Estimated by a model fitted to DFT

Within ML-predicted r2SCAN+rVV10, cubic Ti2C(100) on top of orthorhombic TaNi3(010) is found to have an interfacial work of separation of 5.12 J m-2.
P42/mnm MoO2(001) on P-62m Pd2Ge(10-10) was studied in ML-predicted r2SCAN+rVV10, where its interfacial work of separation equals 1.7 J m-2.